Surrogate-model predictions for possibly hypothetical materials (not calculations)

Formula  Space group  Theory  Remark  Result
Mg2In2AgTeS4  Cc  ML-HSE06  -  high-frequency dielectric constant 5.7
amorphous Ge22Te31Se47  -  ML-r²SCAN with HSE06's shift  a learned potential made the glass; this method failed a lab check  predicted E_Tauc 1.1 eV
Rb4NaZn3F12  Im-3m, #229  ML-r²SCAN  -  bare plasma frequency ω_pl 1.1 eV
NbIr (100) on top of cubic CdSe (100)  -  ML-r²SCAN+rVV10 with HSE06 band edges  this method failed a lab check  E_c − E_F at the interface 0.3 eV